Surrogate-model predictions for known or invented materials (not simulated directly).

At the ML-r2SCAN with HSE06's shift level, amorphous Bi95Y5 oxide (remark: a learned potential made the glass; this method failed a lab check) shows a predicted Tauc band gap of 2.9 eV.
According to ML-r2SCAN with HSE06's shift, amorphous (SiO2)0.674(CaO)0.274(Y2O3)0.053 (remark: a learned potential made the glass; this method failed a lab check) has a predicted Tauc band gap of 6.6 eV.
At the ML-r2SCAN with HSE06's shift level, amorphous Si15Sb60Te20S5 (remark: a learned potential made the glass; this method failed a lab check) shows a predicted Tauc band gap of 0.3 eV.
At the ML-r2SCAN with HSE06's shift level, amorphous (Al2O3)0.411(La2O3)0.202(SiO2)0.387 (remark: a learned potential made the glass; this method failed a lab check) shows a predicted Tauc band gap of 6.4 eV.
According to ML-r2SCAN with HSE06's shift, amorphous (ZrO2)0.518(Ta2O5)0.176(TiO2)0.306 (remark: a learned potential made the glass; this method failed a lab check) has a predicted Tauc band gap of 4.4 eV.
At the ML-r2SCAN with HSE06's shift level, amorphous Si0.91Al0.09O1.303N0.434 (remark: a learned potential made the glass; this method failed a lab check) shows a predicted Tauc band gap of 5.7 eV.
At the ML-r2SCAN with HSE06's shift level, amorphous (ZrO2)0.934(SiO2)0.051(Al2O3)0.015 (remark: a learned potential made the glass; this method failed a lab check) shows a predicted Tauc band gap of 5.1 eV.
According to ML-r2SCAN with HSE06's shift, amorphous Ti73Ca20Hf7 oxide (remark: a learned potential made the glass; this method failed a lab check) has a predicted Tauc band gap of 4.2 eV.
At the ML-r2SCAN with HSE06's shift level, amorphous (Al2O3)0.655(La2O3)0.164(TiO2)0.182 (remark: a learned potential made the glass; this method failed a lab check) shows a predicted Tauc band gap of 4.6 eV.
According to ML-r2SCAN with HSE06's shift, amorphous (Al2O3)0.302(BaO)0.561(Y2O3)0.072(P2O5)0.065 (remark: a learned potential made the glass; this method failed a lab check) has a predicted Tauc band gap of 5.3 eV.
At the ML-r2SCAN with HSE06's shift level, amorphous Ge26Sb20Te20Se34 (remark: a learned potential made the glass; this method failed a lab check) shows a predicted Tauc band gap of 0.8 eV.
According to ML-r2SCAN with HSE06's shift, amorphous (WO3)0.788(Bi2O3)0.145(La2O3)0.067 (remark: a learned potential made the glass; this method failed a lab check) has a predicted Tauc band gap of 4.0 eV.
At the ML-r2SCAN with HSE06's shift level, amorphous (SiO2)0.636(Al2O3)0.156(Ta2O5)0.143(WO3)0.065 (remark: a learned potential made the glass; this method failed a lab check) shows a predicted Tauc band gap of 4.9 eV.
According to ML-r2SCAN with HSE06's shift, amorphous Ge19Sb23Te58 (remark: a learned potential made the glass; this method failed a lab check) has a predicted Tauc band gap of 0.6 eV.
According to ML-r2SCAN with HSE06's shift, amorphous (SiO2)0.788(P2O5)0.164(Al2O3)0.048 (remark: a learned potential made the glass; this method failed a lab check) has a predicted Tauc band gap of 7.7 eV.
At the ML-r2SCAN with HSE06's shift level, amorphous Zn14As82Se4 (remark: a learned potential made the glass; this method failed a lab check) shows a predicted Tauc band gap of 1.0 eV.
At the ML-r2SCAN with HSE06's shift level, amorphous Zr50Si38N12 oxide (remark: a learned potential made the glass; this method failed a lab check) shows a predicted Tauc band gap of 4.9 eV.
At the ML-r2SCAN with HSE06's shift level, amorphous (Y2O3)0.256(Ta2O5)0.248(ZrO2)0.496 (remark: a learned potential made the glass; this method failed a lab check) shows a predicted Tauc band gap of 5.0 eV.
At the ML-r2SCAN with HSE06's shift level, amorphous Hf0.87Lu0.1Si0.03O0.78N0.78 (remark: a learned potential made the glass; this method failed a lab check) shows a predicted Tauc band gap of 3.3 eV.
According to ML-r2SCAN with HSE06's shift, amorphous Ge25Te63Se12 (remark: a learned potential made the glass; this method failed a lab check) has a predicted Tauc band gap of 0.7 eV.
According to ML-r2SCAN with HSE06's shift, amorphous Si0.76Al0.24O0.465N0.944 (remark: a learned potential made the glass; this method failed a lab check) has a predicted Tauc band gap of 4.9 eV.
According to ML-r2SCAN with HSE06's shift, amorphous Hf0.73Al0.27O1.499N0.244 (remark: a learned potential made the glass; this method failed a lab check) has a predicted Tauc band gap of 4.3 eV.
According to ML-r2SCAN with HSE06's shift, amorphous La52Ga10Sb18Se20 (remark: a learned potential made the glass; this method failed a lab check) has a predicted Tauc band gap of 2.0 eV.
At the ML-r2SCAN with HSE06's shift level, amorphous Si0.8Mg0.2O0.863N0.625 (remark: a learned potential made the glass; this method failed a lab check) shows a predicted Tauc band gap of 5.3 eV.